monoclinic Sr3La3Y12In4Ni6Au3 (C2/m, no. 12) was studied in ML-r²SCAN, where its wavelength (dip in reflectance) equals 477 nm.

Within ML-r²SCAN + spin-orbit coupling, orthorhombic Bi3Sr2Ta3O14 (Immm, no. 71) is found to have a r2SCAN gap with the coupling of 2.12 eV.

Ca3SiF2 (Cmcm) was studied in ML-r²SCAN, where its electron polaron binding equals 39 meV.

tetragonal La2IrPd3Si4 (P-4m2, no. 115) was studied in ML-r²SCAN, where its resistivity times mean free path along worst axis equals 46.0 ×10⁻¹⁶ Ω m².